- La8GeP3S4 (space group R-3m): ML-r2SCAN L* 55.3
- AlZn (space group R-3m): ML-r2SCAN L* 93.1
- CaMg2Ag2Bi (space group C2/m): ML-r2SCAN L* 82.1
- Sr2Ga2Sn3 (space group Cmcm): ML-r2SCAN L* 82.4
- Mg14ZrSn (space group P-6m2): ML-r2SCAN L* 90.1
- Sn2CaZn (space group P4/mmm): ML-r2SCAN L* 89.5
- Zr5Zn (space group P4/mmm): ML-r2SCAN L* 79.5
- CaLaPd5P2 (space group P4mm): ML-r2SCAN L* 77.3
- AlRuO3 (space group P21/c): ML-r2SCAN L* 53.7
- Sc3GeS2 (space group C2/m): ML-r2SCAN L* 67.9
- Y2Sc4Ti3O2 (space group Pmm2): ML-r2SCAN L* 77.1
- Hf3Si4Ni8Se (space group I-42m): ML-r2SCAN L* 76.1
- MnNb6Al2AgPt6 (space group Pm-3): ML-r2SCAN L* 80.5
- Ti3Se2S2 (space group C2/m): ML-r2SCAN L* 60.4
- CeNi (space group Cmcm): ML-r2SCAN L* 79.5
- CaBa3Ag9 (space group C2/m): ML-r2SCAN L* 83.4
- Y3Ir3CuGe2 (space group P-62m): ML-r2SCAN L* 74.6
- Co4Cr3Fe (space group Pmmm): ML-r2SCAN L* 81.6
- Y3Ni27AgGe2 (space group C2/m): ML-r2SCAN L* 82.3
- LaCuNb5 (space group P4/mmm): ML-r2SCAN L* 82.2
- Sc2NiPt4Ti3 (space group P-4m2): ML-r2SCAN L* 76.4
- SrInGe (space group Pnma): ML-r2SCAN+rVV10 L* 78.1
- SrRuBa2 (space group Immm): ML-r2SCAN+rVV10 L* 74.4
- TaMo4Ir5 (space group P4/mmm): ML-r2SCAN L* 82.1
- MnCu3 (space group I4/mmm): ML-r2SCAN L* 77.7
- NiAlGe (space group P4/nmm): ML-r2SCAN L* 66.9
- LaAu3 (space group Pmmn): ML-r2SCAN L* 78.9
- La2Al3Si (space group Pmm2): ML-r2SCAN L* 73.8
- Y2Nb3Si3Ru2Pt6 (space group P-1): ML-r2SCAN L* 77.9
- LaAgAl6 (space group P4/mmm): ML-r2SCAN L* 81.2
- YCu4Sb (space group F-43m): ML-r2SCAN L* 85.3
- Ni3S (space group Pmm2): ML-r2SCAN L* 78.8